Machine-learning estimates for possibly hypothetical materials (not simulated directly)

At the ML-r²SCAN on a learned potential's paths level, interstitial Ba diffusion in Ba2As2TeO10 in Pbca (ion charge: 2, path: the easiest) shows a migration barrier of 1.0 eV.
According to ML-r²SCAN+rVV10 on a learned potential's paths, S migration by the vacancy mechanism in AgCu3S3 in R-3 (path: the easiest) has a migration barrier of 0.7 eV.
According to ML-r²SCAN+rVV10, amorphous Ge57Zn31Sn12 oxide (remark: a learned potential made the glass) has a Young's modulus of 77 GPa.
According to ML-r²SCAN+U, BiNi2ScO6 in R3 has a mean electron effective mass of 0.5 m_e.